Estimated by a model fitted to DFT

Formula, Functional, Remark, Work of separation [J/m²]
I4/mcm W5Si3(100) on Fm-3m HfC(100), ML-r2SCAN+rVV10, -, 2
Pm-3m YPd3(110) on Im-3m Li(110), ML-r2SCAN+rVV10, -, 2.59
Fm-3m Pd(111) on P42/mnm MnO2(110), ML-r2SCAN+rVV10, this method failed a lab check: work of separation, 1.71
L12 VRh3 (110) with a hexagonal Ti2InN (0001) overlayer, ML-r2SCAN+rVV10, -, 5.53
WC-type MoP (10-11) with a cubic Pd16S7 (110) overlayer, ML-r2SCAN+rVV10, -, 3.11
Pnma LaGaO3(110) on P63/mmc MoS2(0001), ML-r2SCAN+rVV10, -, 0.37
zinc-blende ZnTe (110) with an α-MoGe2 (001) overlayer, ML-r2SCAN+rVV10, this method failed a lab check: work of separation, 1.55
interface between Re (0001) and NiSi2 (111) (fluorite type), ML-r2SCAN+rVV10, "this method has passed no lab check, and failed one on pairs that react", 3.98
P4/mmm FePt(001) on I-4 ZnIn2Te4(100), ML-r2SCAN+rVV10, this method failed a lab check: work of separation, 1.55
trigonal CaMg2Sb2 (0001) with a cubic Ca (110) overlayer, ML-r2SCAN+rVV10, this method failed a lab check: work of separation, 1.06
Im-3m Cr(100) on Pm-3n Mo3Ge(111), ML-r2SCAN+rVV10, -, 4.06
hexagonal TiB2 (0001) with a CrB-type TaB (001) overlayer, ML-r2SCAN+rVV10, -, 5.14
tetragonal MnO2 (100) with an α-Ga (111) overlayer, ML-r2SCAN+rVV10, this method failed a lab check: work of separation, 1.8
I4/mmm TiAl3(112) on Fd-3m NdPt2(110), ML-r2SCAN+rVV10, -, 3.41
rock-salt ThP (100) with a rutile IrO2 (100) overlayer, ML-r2SCAN+rVV10, -, 3.25
L21 Co2FeAl (111) with an AlB2-type YSi2 (11-20) overlayer, ML-r2SCAN+rVV10, -, 4.25